Values estimated by a neural network for real and hypothetical materials (not first-principles results)

ML-r2SCAN+rVV10 with HSE06 band edges gives Hf (0001) deposited on CaO (001) a φ_Bn of 1.19 eV.

ML-r2SCAN+rVV10 with HSE06 band edges predicts that Fm-3m BaTe(100) on P63/mmc MoTe2(0001), fit 2 has a valence band offset of BaTe with respect to MoTe2 of 0.31 eV.

ML-HSE06+SOC predicts that the In0.625Ga0.375As0.125P0.875/Hg0.0625Mg0.9375S0.5625Te0.4375 heterojunction (substrate: InP(001)) (remark: this method failed a lab check) has a valence band offset of In0.625Ga0.375As0.125P0.875 with respect to Hg0.0625Mg0.9375S0.5625Te0.4375 of 0.47 eV.

ML-r2SCAN+U+rVV10 gives monoclinic Cu2PdBr8 in C2/m a formation energy of -0.31 eV per atom.